Ba3ScIrO6 [R-3c] / ML-HSE06 / αel: 21.6 Å³ per formula unit